Neural-network predictions for materials that may not exist:

Co$_{3}$Mo–amorphous Al$_{2}$O$_{3}$ interface | ML-r2SCAN (remark: a learned potential made the glass; this method failed a lab check) | effective work function 4.33 eV
Sc$_{3}$Mg–amorphous Al$_{2}$O$_{3}$ interface, with 2 interfacial O atoms per nm² | ML-r2SCAN (remark: a learned potential made the glass; this method failed a lab check) | effective work function 3.38 eV